Surrogate-model predictions

Immm RbO(011) on C2/c Ta2O5(100) by surrogate r2SCAN+rVV10 => interface separation energy 0.5 J/m²
Cu₃VS₄(110) grown on La₂Hf₂O₇(110) by surrogate r2SCAN+rVV10 => interface separation energy 0.77 J/m²
Ru₅Si₃(010) grown on Ni₃Sn₄(001) by surrogate r2SCAN+rVV10 => interface separation energy 3 J/m²
Nb(110) grown on CsAu(110) by surrogate r2SCAN+rVV10 (remark: this method failed a lab check: work of separation) => interface separation energy 1.46 J/m²
NbP(101) grown on Ni₂Si(001) by surrogate r2SCAN+rVV10 => interface separation energy 3.42 J/m²
YScO₃(100) grown on BeTe(110) by surrogate r2SCAN+rVV10 => interface separation energy 1.71 J/m²
InTe(110) grown on TiGa₃(001) by surrogate r2SCAN+rVV10 => interface separation energy 1.49 J/m²
YCo₅(101̄0) grown on Ba₂ZnN₂(101) by surrogate r2SCAN+rVV10 (remark: this method failed a lab check: work of separation) => interface separation energy 0.85 J/m²
K₂PdCl₆(111) grown on InVO₄(010) by surrogate r2SCAN+rVV10 => interface separation energy 0.35 J/m²
R-3m Ca2Pt3O8(0001) on P-3m1 CaMg2N2(0001) by surrogate r2SCAN+rVV10 => interface separation energy 1.4 J/m²
Mo₅Si₃(100) grown on ThNi₂(0001) by surrogate r2SCAN+rVV10 => interface separation energy 4.53 J/m²
CrB(021) grown on SnNb₂O₆(100) by surrogate r2SCAN+rVV10 (remark: this method failed a lab check: work of separation) => interface separation energy 1.65 J/m²
Sc₃InN(100) grown on TbZn(100) by surrogate r2SCAN+rVV10 => interface separation energy 2.38 J/m²
Pm-3m LaZn(110) on R3c BiAlO3(11-20) by surrogate r2SCAN+rVV10 (remark: this method failed a lab check: work of separation) => interface separation energy 3.38 J/m²
Nb(100) grown on LaTe(100) by surrogate r2SCAN+rVV10 => interface separation energy 2.06 J/m²
Pm-3m TiRu(100) on I4/mcm Ba3TiS5(001) by surrogate r2SCAN+rVV10 (remark: this method failed a lab check: work of separation) => interface separation energy 1.37 J/m²
YCu₅(0001) grown on PbSe(100) by surrogate r2SCAN+rVV10 (remark: this method failed a lab check: work of separation) => interface separation energy 1.76 J/m²
Be(101̄1) grown on SrAgP(101̄0) by surrogate r2SCAN+rVV10 (remark: this method failed a lab check: work of separation) => interface separation energy 1.07 J/m²
I4/mmm Y2BiO2(101) on Fd-3m ZrW2(110) by surrogate r2SCAN+rVV10 => interface separation energy 2.52 J/m²
Rh₂S₃(100) grown on KZnF₃(110) by surrogate r2SCAN+rVV10 => interface separation energy 0.63 J/m²
V(100) grown on Hf₃AlN(021) by surrogate r2SCAN+rVV10 => interface separation energy 4.05 J/m²
CoPt(100) grown on Ho₂O₂Se(0001) by surrogate r2SCAN+rVV10 (remark: this method failed a lab check: work of separation) => interface separation energy 1.86 J/m²
Ti₂GaN(0001) grown on HfGe₂(010) by surrogate r2SCAN+rVV10 => interface separation energy 4.64 J/m²
Zr₂N₂S(0001) grown on MgCl₂(0001) by surrogate r2SCAN+rVV10 => interface separation energy 0.33 J/m²